Machine-learned estimates follow: all values approximate what the named method would give, and none is a calculation or measurement. Some random noise has been added.

The table lists the estimated r²SCAN work of separation (relaxed separated slabs minus the joined interface, per unit area, with the impurity on its preferred side) for Al3Sc (111) bonded to B-terminated VB2 (0001) with a sheet density of 2.6e14 oxygen atoms per cm² in between (remark: not checked against measurements) as 2.7 J/m².
In this work, the separation energy per unit area (after relaxation, impurity kept on the side that minimizes the energy) for W (110) on ZrC (001) with chlorine at 9.0 atoms per nm² between them (remark: not checked against measurements) at the estimated r²SCAN level is 0.53 J/m².
Here the relaxed work of separation (impurity left on the energetically preferred surface) for SrO (001) covered first with 8.4e14 titanium atoms per square centimetre and then with In (101) (remark: this method failed a lab check: a work of adhesion's change between two substrates) is given by estimated r2SCAN+rVV10 as 1.7 J/m².
Applied to the Cu (001)/V-terminated V2AlC (0001) boundary decorated with 9.9e14 atoms/cm² of boron (remark: this method has passed no lab check, and failed one on pairs that react), estimated r2SCAN+rVV10 gives the relaxed separation energy per unit area as 4.1 J/m².
The estimated r²SCAN result for the work of separation after relaxation of the Mo (110)/V-terminated V3Si (001) stack with 6.9e14 nitrogen atoms per square centimetre between the layers (remark: not checked against measurements) is about 3.44 J/m².
